Compound  Space group  Functional  B0 [GPa]
BeMoNb3PtSi2  C2/m  ML-r2SCAN  220